# ML estimates (not simulated directly)

We ran ML-r2SCAN+rVV10 on amorphous Hf55Zr25Mg20 oxide (remark: a learned potential made the glass) and found that its mass density ρm is 7.56 g/cm^3.
When HoThCo4 (space group Pmmm) is calculated with ML-r2SCAN meta-GGA, the G-modulus is 37.3 GPa.
When Y4Sc4Sn3GeTe4 (space group I-4m2) is calculated with ML-r2SCAN+rVV10, the incompressibility is 68 GPa.
We ran ML-r2SCAN meta-GGA on a (100)-oriented LiAg7Zn16Al8O32 surface (space group I-42m) and found that its specific surface energy is 1.31 J/m².